Within ML-r2SCAN+rVV10, NH4ZrF5·H2O (P21/c) is found to have an electron effective mass of 18.7 m_e. Ti3Cd12SnB8O32 (C2/m) was studied in ML-r2SCAN, where its electron effective mass equals 0.86 m_e. Na3AgCl4 (Cccm) was studied in ML-r2SCAN, where its electron effective mass equals 0.44 m_e. NaCuTe2 (P-1) was studied in ML-r2SCAN, over all directions, where its electron effective mass equals 0.36 m_e. Within ML-r2SCAN, Ag2Ti4O9 (C2/m) is found to have an electron effective mass of 3.6 m_e. Within ML-r2SCAN, ordered Al1.5In0.5S3 (P41212) is found to have an electron effective mass of 0.50 m_e. Within ML-r2SCAN, Te5(VO4)6 (P1) is found to have an electron effective mass of 9.2 m_e. KNa2TiCl8 (P-1) was studied in ML-r2SCAN+U+rVV10, where its electron effective mass equals 11.8 m_e. ordered BeTe0.6Se0.4 (I-4m2) was studied in ML-r2SCAN, where its electron effective mass equals 0.40 m_e. Within ML-r2SCAN+U+rVV10, FeGe6O4Cl2·3H2O (C2/c) is found to have an electron effective mass of 1.66 m_e. Within ML-r2SCAN, KV2AsO8 (C2/m) is found to have an electron effective mass of 2.9 m_e. Ba4Ta2O9 (C2/c) was studied in ML-r2SCAN, where its electron effective mass equals 1.16 m_e. RbBr (Pm-3m) was studied in ML-r2SCAN, where its electron effective mass equals 0.32 m_e. BiYO3 (R-3c) was studied in ML-r2SCAN+U, where its electron effective mass equals 0.77 m_e. Within ML-r2SCAN+rVV10, BaCr2SeS3 (P-1) is found to have an electron effective mass of 1.56 m_e. CaTiSi2Se6 (R3) was studied in ML-r2SCAN, where its electron effective mass equals 6.5 m_e. AgInO(WO4) (Pnma) was studied in ML-r2SCAN, where its electron effective mass equals 0.93 m_e. BeCaGaGeN (P21/m) was studied in ML-r2SCAN, where its electron effective mass equals 0.48 m_e. Within ML-r2SCAN+rVV10, BaMgSnAs2 (Cmc21) is found to have an electron effective mass of 0.41 m_e. Within ML-r2SCAN, Ba3Ra2CaO6 (C2/m) is found to have an electron effective mass of 0.54 m_e. Within ML-r2SCAN, KLiPuS3 (Cmcm) is found to have an electron effective mass of 7.6 m_e. Sn3VBr8 (R-3m) was studied in ML-r2SCAN+U+rVV10, where its electron effective mass equals 0.53 m_e. AlGeF5 (Immm) was studied in ML-r2SCAN, where its electron effective mass equals 0.89 m_e. Ba3Sr3Mo2P8 (P212121) was studied in ML-r2SCAN, where its electron effective mass equals 1.59 m_e. Within ML-r2SCAN, NaErTi2O6 (Pmn21) is found to have an electron effective mass of 1.39 m_e. Within ML-r2SCAN+rVV10, C23H14O3 (P-1) is found to have an electron effective mass of 6.7 m_e. Within ML-r2SCAN+U, Ti3Fe3Bi4O16 (Pnma) is found to have an electron effective mass of 5.6 m_e. ZrMo3Te6I2 (Cmcm) was studied in ML-r2SCAN+rVV10, where its electron effective mass equals 0.86 m_e. BaCa2Sn3S7 (P21/m) was studied in ML-r2SCAN, where its electron effective mass equals 0.49 m_e. Sr2ZrO4 (Pbam) was studied in ML-r2SCAN, where its electron effective mass equals 0.75 m_e. C7H15F6N2O2S (P21) was studied in ML-r2SCAN+rVV10, where its electron effective mass equals 11.6 m_e. Within ML-r2SCAN+U, P8O13F3 (R3) is found to have an electron effective mass of 10.0 m_e.